Machine-learning estimates, not calculations

the Mg (0001)/HfO2 (001) (tetragonal zirconia type) interface was studied in surrogate r2SCAN+rVV10 (remark: this method failed a lab check: a work of adhesion's change between two substrates), where its interfacial cleavage energy equals 0.88 J m⁻².

Imm2 Cu2SnTe3(121) on Cmcm ZrSi(001) was studied in surrogate r2SCAN+rVV10, where its work of separation (WoS) equals 1.64 J m⁻².

Within surrogate r2SCAN+rVV10, Pm-3m LaPd3(100) on Ccce AuSn4(110) is found to have a work of separation (WoS) of 2.76 J m⁻².

Within surrogate r2SCAN+rVV10, Pt (100) on top of In (110) is found to have a work of separation (WoS) of 3.83 J m⁻².

Sb2Se3 (100) on top of LaCuO2 (01-12) was studied in surrogate r2SCAN+rVV10, where its work of separation (WoS) equals 0.47 J m⁻².

Rh (100) on top of BaSnF6 (11-20) was studied in surrogate r2SCAN+rVV10 (remark: this method failed a lab check: work of separation), where its work of separation (WoS) equals 0.45 J m⁻².

Within surrogate r2SCAN+rVV10, LaSn3 (110) on top of SrP (10-10) (remark: this method failed a lab check: work of separation) is found to have a work of separation (WoS) of 1.35 J m⁻².

Within surrogate r2SCAN+rVV10, I41/amd YVO4(100) on Cmcm CaPtO3(010) is found to have a work of separation (WoS) of 1.12 J m⁻².

Within surrogate r2SCAN+rVV10, LaCu2 (10-11) on top of cubic CdS (111)A (remark: this method failed a lab check: work of separation) is found to have a work of separation (WoS) of 1.58 J m⁻².

NbRu (101) on top of CaTi2O4 (021) was studied in surrogate r2SCAN+rVV10, where its work of separation (WoS) equals 3.52 J m⁻².

Within surrogate r2SCAN+rVV10, cubic CdS (110) on top of Ca3SnO (110) is found to have a work of separation (WoS) of 1.28 J m⁻².

Within surrogate r2SCAN+rVV10, K2HgO2 (001) on top of LaSeF (10-10) is found to have a work of separation (WoS) of 0.28 J m⁻².

Within surrogate r2SCAN+rVV10, Ti3O (0001) on top of WSi2 (110) is found to have a work of separation (WoS) of 4.88 J m⁻².

Ta2AlC (0001) on top of Ti2N (110) was studied in surrogate r2SCAN+rVV10, where its work of separation (WoS) equals 4.25 J m⁻².

Ti3Se4 (10-10) on top of TiS3 (001) was studied in surrogate r2SCAN+rVV10 (remark: this method failed a lab check: work of separation), where its work of separation (WoS) equals 1.66 J m⁻².

Within surrogate r2SCAN+rVV10, Fm-3m Ni(111) on R3m InSe(0001) (remark: this method failed a lab check: work of separation) is found to have a work of separation (WoS) of 1.08 J m⁻².

the Be (0001)/α-MoB-type WB (112) interface was studied in surrogate r2SCAN+rVV10 (remark: this method has passed no lab check, and failed one on pairs that react), where its interfacial cleavage energy equals 3.51 J m⁻².

Within surrogate r2SCAN+rVV10, AgMg(110) on LiCl(001) (rock salt structure) (remark: this method failed a lab check: a work of adhesion's change between two substrates) is found to have an interfacial cleavage energy of 0.29 J m⁻².

HoTe (100) on top of BaNb4O6 (001) was studied in surrogate r2SCAN+rVV10, where its work of separation (WoS) equals 1.87 J m⁻².

Hf2Si (211) on top of Hf2Ge (211) was studied in surrogate r2SCAN+rVV10, where its work of separation (WoS) equals 3.9 J m⁻².

Within surrogate r2SCAN+rVV10, Ru (0001) on top of Lu (0001) is found to have a work of separation (WoS) of 4.31 J m⁻².

BaSb2O6 (10-12) on top of cubic ZnS (110) was studied in surrogate r2SCAN+rVV10, where its work of separation (WoS) equals 0.92 J m⁻².

the Pb (001)/orthorhombic perovskite-type SrSnO3 (001) interface was studied in surrogate r2SCAN+rVV10 (remark: this method failed a lab check: a work of adhesion's change between two substrates), where its interfacial cleavage energy equals 0.81 J m⁻².

Within surrogate r2SCAN+rVV10, PaAs (100) on top of ThP (100) is found to have a work of separation (WoS) of 2.47 J m⁻².